Machine-learning estimates for known or invented materials.

At the ML-r2SCAN with HSE06 band edges level, Al on Mg's site in Mg2SnGeN4 (Pmn21) (remark: further charges may be stable) shows a (0/+) defect level above the top of the valence band of 2.69 eV.
At the ML-DD-RSH-CAM level, a S vacancy (V_S) in tetragonal In2GeS (I-42d) (remark: further charges may be stable) shows a (0/+) defect level above the top of the valence band of 0.50 eV.
According to ML-HSE06, O replacing N (O_N) in rhombohedral Y2(CN2)3 (yttrium carbodiimide) (R-3c) (remark: further charges may be stable) has a (0/+) defect level above the top of the valence band of 3.34 eV.
According to ML-HSE06, Te replacing O (Te_O) in isokite (CaMg(PO4)F) (remark: further charges may be stable) has a (0/+) defect level above the top of the valence band of 2.31 eV.